Estimates from a network trained on simulations for known or invented materials (not simulated directly)

the lanthanum nickel arsenide LaNi4As12 (space group Im-3) was studied in ML-r²SCAN, where its plasma frequency equals 3.15 eV. Within ML-r²SCAN, Zr2Ti4Ni3W3 intermetallic (space group P-3m1) is found to have a plasma frequency of 2.66 eV. Mn2Zr2GeSe3 (space group I4mm) was studied in ML-r²SCAN+rVV10, where its plasma frequency equals 2.53 eV. Within ML-r²SCAN+rVV10, La4As2PO (space group P2/m) is found to have a plasma frequency of 2.93 eV. V7Sn intermetallic (space group P1) was studied in ML-r²SCAN, where its plasma frequency equals 1.96 eV. La5IrMn2 (space group Pbam) was studied in ML-r²SCAN, where its plasma frequency equals 1.81 eV. Within ML-r²SCAN, Mg4CuAu2 intermetallic (space group Fdd2) is found to have a plasma frequency of 5.46 eV. La4Pd3Al intermetallic (space group Pmm2) was studied in ML-r²SCAN, where its plasma frequency equals 3.15 eV. Sr4Pd4Sn3 intermetallic (space group C2/c) was studied in ML-r²SCAN, where its plasma frequency equals 2.34 eV. Zr4C2Sb (space group Cmcm) was studied in ML-r²SCAN, where its plasma frequency equals 2.75 eV. Within ML-r²SCAN, Ca3Pt2Al3 intermetallic (space group Cmcm) is found to have a plasma frequency of 3.57 eV. Sn2Co3Fe6TaB3 (space group Pmma) was studied in ML-r²SCAN, where its plasma frequency equals 2.09 eV. Within ML-r²SCAN+rVV10, Ag6As5S (space group C2/m) is found to have a plasma frequency of 4.29 eV. Within ML-r²SCAN, FeRuPt2 intermetallic (space group I4/mmm) is found to have a plasma frequency of 4.86 eV. Within ML-r²SCAN, Fe7Ni3 intermetallic (space group P4/mmm) is found to have a plasma frequency of 6.28 eV. Mg3In2Ge2Pt3 (space group I2_13) was studied in ML-r²SCAN, where its plasma frequency equals 3.72 eV.